{"formula": "orthorhombic ScClSe", "sg": "Pnma", "xc": "ML-r²SCAN", "vibrational free energy (50 K) [meV/atom]": 31.7}
{"formula": "monoclinic Sr5Cr3O12F", "sg": "P21", "xc": "ML-r2SCAN+U", "vibrational free energy (50 K) [meV/atom]": 61.1}
{"formula": "NaVF6", "sg": "R-3", "xc": "ML-r²SCAN", "vibrational free energy (50 K) [meV/atom]": 56.0}
{"formula": "Rb2Se", "sg": "Fm-3m", "xc": "ML-r2SCAN+rVV10", "vibrational free energy (50 K) [meV/atom]": 12.0}
{"formula": "tetragonal Li2CaGeSe4", "sg": "I-42m", "xc": "ML-r²SCAN", "vibrational free energy (50 K) [meV/atom]": 33.3}
{"formula": "Cu2CsAlTe4", "sg": "I-4", "xc": "ML-r2SCAN+rVV10", "vibrational free energy (50 K) [meV/atom]": 20.8}
{"formula": "Sr3PbAg2O6", "sg": "Cm", "xc": "ML-r²SCAN", "vibrational free energy (50 K) [meV/atom]": 44.4}
{"formula": "triclinic Ca2Mn8Nb6Fe3O34", "sg": "P1", "xc": "ML-r2SCAN+U", "vibrational free energy (50 K) [meV/atom]": 68.0}
{"formula": "orthorhombic RaNdGaO4", "sg": "P212121", "xc": "ML-r²SCAN", "vibrational free energy (50 K) [meV/atom]": 52.3}
{"formula": "monoclinic KNaMnO2", "sg": "P21", "xc": "ML-r2SCAN+U", "vibrational free energy (50 K) [meV/atom]": 44.7}
{"formula": "rhombohedral Sr2LaRuO6", "sg": "R-3", "xc": "ML-r²SCAN", "vibrational free energy (50 K) [meV/atom]": 52.9}
{"formula": "monoclinic HgGeSe2", "sg": "C2/c", "xc": "ML-r2SCAN+rVV10", "vibrational free energy (50 K) [meV/atom]": 18.8}
{"formula": "Cd3Te2O9", "sg": "R-3c", "xc": "ML-r²SCAN", "vibrational free energy (50 K) [meV/atom]": 63.7}
{"formula": "triclinic HfSiH2C2O5", "sg": "P-1", "xc": "ML-r²SCAN", "vibrational free energy (50 K) [meV/atom]": 139.5}
{"formula": "tetragonal ordered Mg0.5Zn0.5Te", "sg": "P-4m2", "xc": "ML-r2SCAN+rVV10", "vibrational free energy (50 K) [meV/atom]": 25.5}
{"formula": "cubic Sb2Mn2O7", "sg": "Fd-3m", "xc": "ML-r2SCAN+U", "vibrational free energy (50 K) [meV/atom]": 65.7}